Surrogate-model predictions

| Compound | Space group | System | Theory | Remark | Result |
|---|---|---|---|---|---|
| rutile TiO2 | P42/mnm | vacancy of O next to interstitial vanadium (V, which isn't a vacancy) | ML-HSE06 | - | complex binding energy (positive means attraction) for Va(O)•• + vanadiumᵢ× ⇌ (Va(O)-vanadiumᵢ)•• 0.55 eV |
| zincite (ZnO) | - | complex of substitutional B on the Zn sublattice and O at a Zn site | surrogate HSE06 | shallow levels aren't counted | (+2/+1) level measured from the valence band maximum 0.91 eV |
| bixbyite In2O3 | - | one K atom in place of a host In atom paired with one Ge atom in place of a host In atom at nearest-neighbour distance | ML-estimated HSE06 | - | complex binding energy with E_F at mid-gap 1.12 eV |
| beta-Ga2O3 | C2/m | Mo_Ga-Se_O complex | surrogate HSE06 | shallow levels aren't counted | ε(+1/0) referenced to the valence band edge 3.08 eV |
| HfO2 | Pca21 | In on the Hf sublattice and one Sc atom in place of a host Hf atom side by side | ML-HSE06 | shallow levels aren't counted | energy of the 0/-2 transition below the conduction band bottom 4.94 eV |
| Cu2O | Pn-3m | tin atom occupying a copper site beside a scandium atom occupying a copper site | surrogate HSE06 | shallow levels aren't counted | charge transition level (+3/+2) below the conduction band minimum 1.59 eV |
| zinc-blende GaAs | F-43m | Mn-on-Ga substitution and Mn at a site normally held by Ga on neighbouring sites | ML-HSE06 | shallow levels aren't counted | transition level below conduction band (+1/0) 1.34 eV |
| zinc-blende ZnTe | - | O on Te's site next to Sc on Zn's site | ML-HSE06 | - | binding energy of the -1 complex 0.68 eV |
| ordered crystalline InGaZnO4 | - | interstitial vanadium diffusion, 5+ charge state | ML-estimated r2SCAN | - | migration barrier 1.67 eV |
| h-BN | - | Cl occupying one N site in the first coordination shell of the C-on-B substitution | surrogate HSE06 | - | complex binding energy, C_B(+1) + Cl_N(+1) → C_B–Cl_N(+2) 0.35 eV |
| GeO2 | P42/mnm | interstitial Fe carrying total charge +1, rutile | estimated HSE06 | - | kinetic barrier to long-range diffusion 0.39 eV |
| silicon | - | nearest-neighbor pair of a Mn atom at an interstitial site and Al at a Si site | estimated HSE06 | shallow levels aren't counted | E(+1/0) − E_VBM 0.88 eV |
| alpha-Al2O3 | R-3c | V_O-Be_i pair | estimated HSE06 | - | complex binding energy, v_O(0) + Be_i(+2) → v_O–Be_i(+2) 2.01 eV |
| w-AlN | - | Be occupying one Al site paired with the Nb_Al substitutional defect at nearest-neighbour distance | ML-HSE06 | - | binding energy (attraction positive) for Be_Al(-1) + Nb_Al(+2) → Be_Al–Nb_Al(+1) 1.25 eV |
| rhombohedral LaAlO3 | - | complex of As replacing an O atom and a Ca_Al substitution | surrogate HSE06 | shallow levels aren't counted | E(-1/-2) − E_VBM 2.86 eV |
| 4H-SiC | P63mc | complex of substitutional gallium on the carbon sublattice and a silicon vacancy | estimated HSE06 | - | binding energy of the +1 complex 3.96 eV |
| bixbyite Y2O3 | - | Hf(Y) diffusing via V(Y) with charge -2 | ML-r2SCAN | - | migration barrier 3.23 eV |
| wurtzite GaN | P63mc | substitutional C on the N sublattice next to a N_i interstitial | estimated HSE06 | shallow levels aren't counted | transition level above valence band (+3/+2) 0.4 eV |
| SnO | P4/nmm | 0 state of diffusing Ti interstitials, tetragonal | ML-r2SCAN | - | kinetic barrier to long-range diffusion 1.16 eV |
| 2H-MoS2 | P63/mmc | interstitial Be atom and the N_i defect side by side | estimated HSE06 | - | binding energy of the +1 complex 2.07 eV |
| GaSb | F-43m | Sc_Ga + V_Ga complex [+3], zinc-blende | estimated r2SCAN | - | long-range migration barrier 1.7 eV |
| zircon, ZrSiO4 | - | Hf on Zr's site next to W on Si's site | estimated HSE06 | - | binding energy (positive if they attract) (Hf_Zr(0) + W_Si(-2) → Hf_Zr–W_Si(-2)) 0.44 eV |
| Hf0.5Zr0.5O2 in hafnia's polar orthorhombic form, with Hf and Zr in alternate (001) planes | - | complex of Ba in place of one Zr atom and a Sc_Zr substitution | ML-predicted HSE06 | - | binding energy (positive if they attract) (Ba_Zr(+1) + Sc_Zr(-1) → Ba_Zr–Sc_Zr(0)) 0.69 eV |
| quartz (SiO2) | P3221 | V_O-F_i complex | ML-estimated HSE06 | - | binding energy when E_F lies at the valence band's top 1.86 eV |